Surrogate-model predictions

compound; theory; remark; ideal work of separation [J m⁻²]
film of osmium(0001) on molybdenum disilicide (001); ML-r²SCAN+rVV10; -; 4.38
baddeleyite-structured hafnium oxide (1̄11) covered by lanthanum(111); ML-r²SCAN+rVV10; this method failed a lab check: a work of adhesion's change between two substrates; 1.6
film of calcium metaniobate (010) on Gd₃NbO₇(100); ML-r²SCAN+rVV10; -; 1.85
film of V₃Sb(100) on iron platinum (100); ML-r²SCAN+rVV10; -; 4.51
film of beryllium telluride (111)A on thallium indium disulfide (0001); ML-r²SCAN+rVV10; -; 0.3
Pbcn Mo2C(010) on R-3 Mo3Te4(01-12); ML-r²SCAN+rVV10; -; 1.86
film of magnesium aluminate (100) on copper tantalum sulfide (100); ML-r²SCAN+rVV10; -; 1.01
film of indium(001) on hafnium diselenide (0001); ML-r²SCAN+rVV10; this method failed a lab check: work of separation; 0.41
Fd-3m LaNi2(110) on Pnma Ni2Si(001); ML-r²SCAN+rVV10; -; 3.89
Fd-3m PrPt2(111) on R-3c Al2O3(0001); ML-r²SCAN+rVV10; this method failed a lab check: work of separation; 2.49
film of monoclinic zirconia(111̄) on RuAl₂(111); ML-r²SCAN+rVV10; -; 1.82
film of Ta₂AlC(0001) on trinickel boride (011); ML-r²SCAN+rVV10; -; 5.46